Values estimated by a neural network for known or invented materials.

Compound; Space group; Theory; VB1–VB2 splitting [eV]
BaB4Se7; Pmn21; ML-r2SCAN meta-GGA; 0.003
triclinic C4H7N8NaO3; P-1; ML-r2SCAN+rVV10; 0.038
NaZnH3; P21/c; ML-r2SCAN meta-GGA; 0.027
monoclinic K5TiP3; C2/c; ML-r2SCAN meta-GGA; 0.023